compound, space group, system, theory, remark, result
InGaAlSb3, "Imm2, No. 44", Sb-site C (CSb), ML-DD-RSH-CAM, further charges may be stable, transition level ε(0/-) measured from the VBM 0.00 eV
AgZn on GaAs(110), -, -, ML-r2SCAN with HSE06 band edges, this method failed a lab check, n-type barrier height 0.81 eV
ordered Sc0.4Ga0.6N, "Cmc2_1, No. 36", -, "ML-r2SCAN, quasi-harmonic to first order", -, average linear CTE at room temperature (r2SCAN) 4.5 ppm/°C
BaSe, P63mc, "Ba migration by the vacancy mechanism, charge: 2, path: the easiest", ML-HSE06 on a learned potential's paths, -, E_mig 0.88 eV
KCa2Nb3O10 (potassium calcium niobate), "P4/mmm, No. 123", (001) facet, ML-r²SCAN, -, ionisation energy 5.19 eV
Mg4(CN2)N2, Pnma, -, ML-HSE, -, electronic contribution to the dielectric constant 4.01
Si24H28N4O4, "P-1, No. 2", -, ML-r2SCAN+rVV10, -, hole effective mass 1.95 mₑ
a-Pr0.8B0.2O1.5/GaN insulator-semiconductor interface, -, -, ML-r2SCAN with hybrid band edges, a learned potential made the glass; this method failed a lab check; 4f levels left out, electron barrier height 1.82 eV
"Fm-3m MgO(100) on I4/mmm Ba2PbO4(112), fit 2", -, -, ML-r2SCAN+rVV10 with HSE06 band edges, -, VBO (MgO − Ba2PbO4) 0.15 eV
Sc2Mo3, "I4/mmm, No. 139", -, ML-r²SCAN, -, unscreened plasma frequency ωp from the r²SCAN functional 3.86 eV
Ca2La3MnCoSn, "Cmmm, No. 65", -, ML-r2SCAN+rVV10, -, E_f -0.24 eV per atom
ordered ScSe0.5S0.5, "R-3m, No. 166", -, ML-r2SCAN+rVV10, -, shear elastic modulus 55 GPa
PdGe (palladium monogermanide), "C2/m, No. 12", "paired Pd-on-Ge and Ge-on-Pd antisites, charge: 0", ML-r²SCAN, -, site-exchange energy for two neighboring atoms 1.52 eV
LaLu3, "Pm-3m, No. 221", -, ML-r²SCAN, -, bulk resistivity at room temperature 61 uOhm cm
Ru(11-20) contact to 1L-PtTe2, -, -, ML-r2SCAN+rVV10, -, rigid work of separation 3.17 J m⁻²
GeSiS3, "P2_1/c, No. 14", S-site Br (BrS), ML-HSE, further charges may be stable, transition level ε(+/0) measured from the VBM 2.00 eV